Zr2TiSiN (space group Cmmm), (041) surface by ML-DFT-r2SCAN → E_surf 2.06 J/m²
GaScLa (space group P4/nmm) by ML-DFT-PBEsol → rigidity modulus 25.1 GPa
CuZn3 (space group P-6m2) by ML-DFT-r2SCAN (remark: without LO-TO splitting) → highest Γ-point phonon frequency 222 cm⁻¹
GaNdSrO4 (space group Aem2) by ML-DFT-r2SCAN (remark: without LO-TO splitting) → highest Γ-point phonon frequency 694 cm⁻¹
MgZn19AgAu2 (space group P-6m2) by ML-DFT-r2SCAN → intrinsic resistivity at 300 K 9.9 micro-ohm cm
Co2NiLaC2 (space group P4_2/mcm) by ML-DFT-r2SCAN → bulk modulus 177 GPa
Ga4MgO7 (space group C2/c) by ML-DFT-r2SCAN (remark: without LO-TO splitting) → highest Γ-point phonon frequency 818 cm⁻¹
Rh3Co4As4 (space group Pm) by ML-DFT-r2SCAN → plasma frequency 1.88 eV
Al3O5H (space group C2) by ML-DFT-r2SCAN → bulk modulus 220 GPa
Ca2Sc5BeNaN8 (space group P3m1) by ML-DFT-r2SCAN → ΔE_f -1.60 eV/atom
CuSe (space group F-43m), (211) surface by ML-r2SCAN+rVV10 → E_surf 0.63 J/m²
Cu3Mn7Li5O16(131) surface (space group C2/m) by ML-RPBE → E_ads of H2O (RPBE) -0.46 eV
amorphous Ti25In23Te52 by ML-r2SCAN+rVV10 (remark: a learned potential made the glass) → modulus of elasticity in tension 34.3 GPa
melt-quenched amorphous TiZrB (atomic ratio Ti:Zr:B = 61:34:5) by ML-DFT-r2SCAN (remark: a learned potential made the glass; the modulus is about 15% above a fully relaxed glass's) → modulus of elasticity in tension 78 GPa
MnMg2N3 (space group Cmc2_1) by ML-DFT-r2SCAN → m_h 2.41 m_0
In0.375Al0.1875Ga0.4375As–Ga0.4375In0.5625As heterointerface, (110) orientation, at the in-plane lattice constant of InP by ML-HSE06 + spin-orbit coupling (remark: this method failed a lab check) → conduction band discontinuity ΔE_c (positive if higher in the second layer) -0.19 eV